Rough figures, taken from calculations and perturbed at random.

Next is interstitial Ca diffusion in corundum Al2O3 (2+ charge state), where approximate r²SCAN puts the migration barrier (in all three dimensions) at 3.45 eV.
The short answer is that the approximate HSE06 migration barrier (along [0 1 0]) for S migration by the vacancy mechanism in Ga2O3 (C2/m, β-phase, on O's site, paired with a vacancy of O, charge +2) is about 2.34 eV.
Result for Au migration by the interstitial mechanism in CaF2 (Fm-3m, fluorite-type, charge +1), approximate r²SCAN level, migration barrier (in all three dimensions): 0.71 eV.
Within approximate HSE06, the migration barrier (in all three dimensions) for interstitial K diffusion in zincblende BN (1+ charge state) comes to about 1.60 eV.
